Estimates from a network trained on simulations for real and hypothetical materials:

Within ML-HSE06 with spin–orbit coupling, the In₀.₄₃₇₅Ga₀.₅₆₂₅As₀.₁₈₇₅P₀.₈₁₂₅/AlAs interface, pseudomorphic on GaAs₀.₃₁₂₅Sb₀.₆₈₇₅(001) (remark: this method failed a lab check) is found to have a conduction band offset ΔEc (positive if lower in In₀.₄₃₇₅Ga₀.₅₆₂₅As₀.₁₈₇₅P₀.₈₁₂₅) of 0.25 eV.
Within ML-r²SCAN, Sr₂CaCSe (space group P4/mmm, no. 123) is found to have a plasma energy ħω_p of 1.58 eV.
Within ML-HSE, MoCu₃Al₃BaO₁₀ (space group P-1, no. 2) is found to have an electronic dielectric constant of 3.93.
Within ML-r2SCAN+rVV10, the interface between Sb(0001) and Sr-terminated orthorhombic perovskite-type SrHfO₃(101) (remark: this method failed a lab check) is found to have an interfacial cleavage energy of 0.37 J m⁻².